Estimates, from a fitted model

For each compound: ML-estimated formation enthalpy [eV/atom]; ML-estimated volume per atom [Å³/atom]; ML-estimated shear modulus [GPa]; ML-estimated thermal conductivity k [W/(m K)]
Ca3P2: -1.28 27.0 25.8 3.9
CdIn3KP3Sb: -0.32 27.0 20.4 1.6
HoS2: -1.95 19.56 48.9 2.6
Na2H2SeO5: -1.38 12.36 14.7 1.5
Rb3SnF5: -2.73 21.4 9.6 0.78
MoSO5: -1.60 14.19 17.8 3.3
Mg3Ni4: -0.18 14.31 45.6 40
NiO3: -0.46 9.94 60 15